{"compound": "Fm-3m LiF(100) on P4/nmm ThOTe(001)", "method": "ML-r2SCAN+rVV10", "remark": "this method failed a lab check", "interface separation energy [J/m²]": 0.21}
{"compound": "Zr3SiO8", "space_group": "I-42m, tetragonal", "system": "substitutional nitrogen impurity at the oxygen site (N_O), under the most favorable growth conditions for the defect", "method": "ML-r2SCAN with HSE06 band edges", "remark": "further charges may be stable", "energy of defect formation with the Fermi level at the gap centre [eV]": 1.40}
{"compound": "Sc2PdS (100)", "space_group": "Cmcm, orthorhombic", "method": "ML-DFT (r2SCAN)", "WF [eV]": 3.47}
{"compound": "ZrO2 with a crystalline MoTiC2 metal gate, interfacial oxygen 7 nm⁻²", "method": "ML-DFT (r2SCAN)", "remark": "a learned potential made the glass", "unrelaxed work of separation [J/m²]": 3.18}
{"compound": "Co3Sn4Sb4Pd21", "space_group": "P4/mmm, tetragonal", "method": "ML-DFT (r2SCAN)", "plasma frequency [eV]": 2.86}
{"compound": "ZrO2 with a NiMn metal gate", "method": "ML-DFT (r2SCAN)", "remark": "a learned potential made the glass", "unrelaxed work of separation [J/m²]": 2.00}
{"compound": "Bi2O2Te", "space_group": "I4/mmm, tetragonal", "system": "tellurium vacancy (V_Te)", "method": "ML-DD-RSH-CAM", "remark": "further charges may be stable", "ε(0/+) − E_v [eV]": 0.23}
{"compound": "Rb3LiCe2S6", "space_group": "C2/m", "method": "ML-r2SCAN+rVV10", "hole effective mass m_p* [m_0]": 3.4}
{"compound": "ScAl4GaSe3S6", "space_group": "Pna2_1, orthorhombic", "method": "ML-r2SCAN+D4", "compression modulus [GPa]": 32.1}
{"compound": "C2H3Cl3GaN", "space_group": "Pnma, orthorhombic", "method": "ML-hybrid DFT (HSE06)", "predicted bandgap [eV]": 6.45}
{"compound": "Cs2Rb2ZrS4 (010)", "space_group": "P-1, triclinic", "method": "ML-DFT (r2SCAN)", "ionization potential [eV]": 3.85}
{"compound": "HfSi2 contact on ZnTe (001)", "method": "ML-DFT (r2SCAN)", "specific interfacial energy [J/m²]": 0.40}